Estimates for ideal, clean interfaces

I4/mmm SrGa4(112) on Fm-3m HoTe(100) was studied in ML-r2SCAN+rVV10, where its work of separation equals 1.26 J/m².
Within ML-r2SCAN+rVV10, CoGa3(001) [P42/mnm] on top of LaMg3(111) [Fm-3m] is found to have a work of separation of 2.92 J/m².